Machine-learning estimates, not calculations

Within estimated HSE06, Ba on In's site next to Sn on In's site in In0.5Ga0.5As, with In and Ga in alternate (001) planes (the real alloy is mostly random) is found to have a binding energy evaluated at mid-gap of 0.34 eV.

A nearest-neighbor pair of a Sn atom occupying a C site and substitutional Be on the C sublattice in 3C-SiC was studied in ML-HSE06, where its binding energy evaluated at mid-gap equals 1.6 eV.

Within ML-HSE06, Ba at an Al site paired with F substituting for O in theta-Al2O3 [C2/m] (remark: shallow levels aren't counted) is found to have a ε(+2/+1) − E_V of 0.59 eV.

Interstitial F beside Y at a Ga site in zinc-blende GaAs [F-43m] was studied in ML-estimated HSE06 (remark: shallow levels aren't counted), where its CBM-referenced depth of ε(+1/-1) equals 1.17 eV.